A fitted model's guesses for materials that may not exist (not first-principles results):

When the (001) surface of Th35Ga7GeSe28S (C2/m) is calculated with ML-r²SCAN, the surface energy is 0.83 J/m2. We ran ML-DD-r2SCANH with spin-orbit coupling on InLu2P3 (No. 44) and found that its estimated band gap is 0.81 eV. When Mo(110) on WO3(−101) (monoclinic tungsten trioxide structure) is calculated with ML-r2SCAN+rVV10 (remark: this method failed a lab check), the work of separation is 1.69 J/m². When monolayer BiOCl on Pd(110) is calculated with ML-r2SCAN+rVV10 with HSE06 band edges (remark: this method failed a lab check), the electron barrier is 0.01 eV.